# Properties predicted by machine learning for real and hypothetical materials

We ran ML-r2SCAN+rVV10 with HSE06 band edges on the interface between Pt(001) and B2O3(01−11) and found that its electron barrier is 4.12 eV.

When CaPdO3 (calcium palladium oxide) (P6_3cm) is calculated with ML-DFT-r2SCAN, the mean electron mass is 2.19 electron masses.

When ScRuSb2 (scandium ruthenium antimonide) (Imma) is calculated with ML-DFT-r2SCAN, the plasma frequency is 3.29 eV.

We ran ML-DFT-r2SCAN on Hf4ZnScN2 (hafnium zinc scandium nitride) (P-6m2) and found that its predicted band gap is 0.00 eV.

We ran ML-r2SCAN with HSE06 band edges on an As substitutional on Se (AsSe) in TlPt2Se3 (thallium platinum selenide) (P-3m1) (under the most favorable growth conditions for the defect) (remark: further charges may be stable) and found that its formation energy with Fermi level in mid gap is 0.53 eV.

We ran ML-DFT-HSE06 on Na2SbNpN4 (P2_1) and found that its predicted band gap is 2.06 eV.

When ML PbI2 in contact with NiSi2(111) is calculated with ML-r2SCAN+rVV10, the unrelaxed work of separation is 0.24 J/m².

When C8H8O4Zn (11-2) (P-1) (from the bulk band edges) is calculated with ML-DFT-HSE06, the ionization potential is 7.14 eV.